{"formula": "SrPt2Au3", "sg": "P4/mmm, tetragonal", "xc": "ML-r²SCAN", "formation enthalpy [eV per atom]": -0.41}
{"formula": "Ca4SiN4", "sg": "P-1, triclinic", "case": "v_N", "xc": "ML-r²SCAN with HSE06 band edges", "remark": "further charges may be stable", "charge-state transition level (0/+1) referenced to the VBM [eV]": 2.45}
{"formula": "La2GaSn(01-11) surface", "sg": "P-3m1, trigonal", "xc": "ML-r²SCAN", "work function [eV]": 3.32}
{"formula": "amorphous Si64Al26Ti10 oxynitride with 8% N", "xc": "ML-r²SCAN", "remark": "a learned potential made the glass", "formation energy per atom (ΔE_f) [eV per atom]": -2.79}